Estimates, from a fitted model

Columns: ML-estimated ionization potential [eV]; ML-estimated characteristic Debye temperature [K]; ML-estimated band gap [eV]; ML-estimated static relative permittivity; ML-estimated formation enthalpy [eV/atom]
Li₂GeAs₂ = 4.69 283 1.09 13 -0.43